Machine-learning estimates, not calculations

Ge interstitial migration in rutile tin dioxide (q=+2) was studied in ML-HSE06 hybrid DFT, where its migration barrier equals 0.97 eV.